compound; space group; theory; estimated band gap [eV]
cubic ZnCr2; Fd-3m, #227; ML-DFT (PBEsol); 0.00